Surrogate-model predictions

Compound & Functional & Remark & W$_{sep}$ [J m-2] \\
\hline
Ibam V6Si5(110) on F-43m BeS(110) & estimated r2SCAN+rVV10 & this method failed a lab check: work of separation & 0.95 \\
Zr (10$\bar{1}$0) (P6$_{3}$/mmc) grown on Pt$_{2}$Si (100) (I4/mmm) & estimated r2SCAN+rVV10 & - & 4.23 \\
Ca$_{2}$Ge (001) (Pnma) grown on CdTe (111)A (F$\bar{4}$3m) & estimated r2SCAN+rVV10 & - & 1.17 \\
film of Ce (111) on HfSi (111) & estimated r2SCAN+rVV10 & this method has passed no lab check, and failed one on pairs that react & 2.75 \\
LaMg (110) (Pm$\bar{3}$m) grown on Pt$_{2}$Si (101) (I4/mmm) & estimated r2SCAN+rVV10 & - & 3.06 \\
ZrIr$_{3}$ (111) (Pm$\bar{3}$m) grown on LaBi (100) (Fm$\bar{3}$m) & estimated r2SCAN+rVV10 & - & 2.42 \\
Os (10$\bar{1}$1) (P6$_{3}$/mmc) grown on SrGa$_{4}$O$_{7}$ (100) (C2/c) & estimated r2SCAN+rVV10 & this method failed a lab check: work of separation & 2.67 \\
FeB (001) (Pnma) grown on CoSi$_{2}$ (110) (Fm$\bar{3}$m) & estimated r2SCAN+rVV10 & - & 3.6 \\